Estimates for ideal, clean interfaces

[ML-r2SCAN+rVV10] cubic Tm2O3(110)/tetragonal LaOF(100) interface: interface separation energy = 1.45 J/m2